Surrogate-model predictions for real and hypothetical materials

Crystal  Symmetry  Theory  Result
ZnCdSnO4  Imma  ML-r2SCAN  electron effective mass along c 0.218 m0
TiTc(110) grown on WSe2(0001)  -  ML-r²SCAN+rVV10  interface dipole Δ 0.36 eV
Ta7TiNb7Ge  C2/m  ML-r2SCAN  DOS at the Fermi level 1.18 per eV per atom
CaHfRhAs2  I-4m2  ML-r2SCAN  elastic tensor component C11 149 GPa
Ca15ScZnGa4Pd  C2/m  ML-r2SCAN  characteristic Debye temperature Θ 255 K
BeAg5GeAuSe6  P-1  ML-r2SCAN  n 3.02
TlAcS2  P4/mmm  ML-r²SCAN+rVV10  rate of change of the band gap with pressure -85 meV/GPa
SrPd4CuZn2  R-3m  ML-r2SCAN  ωp,min 3.57 eV